# Predictions of a model fitted to DFT for materials that may not exist (not simulated directly)

ML-r²SCAN+rVV10 run on BaAuMnTe3 (Cmcm) finished: sound velocity vT (shear mode) = 1.33 km/s
ML-r2SCAN run on Au6Cs5 (No. 123) finished: sound velocity vT (shear mode) = 1.071 km/s
ML-r2SCAN run on H8KLi3N4 (No. 82) finished: sound velocity vT (shear mode) = 2.77 km/s
ML-r2SCAN run on Pt8Si (No. 139) finished: sound velocity vT (shear mode) = 1.69 km/s
ML-r2SCAN run on La3CoPd2Sn3 (P4/nmm) finished: sound velocity vT (shear mode) = 2.15 km/s
ML-r2SCAN run on La3CuGa2O9 (P-3m1) finished: sound velocity vT (shear mode) = 3.71 km/s
ML-r2SCAN run on NiS6Ti3 (No. 163) finished: sound velocity vT (shear mode) = 3.68 km/s
ML-r2SCAN run on Al2CMnTa3 (No. 227) finished: sound velocity vT (shear mode) = 3.62 km/s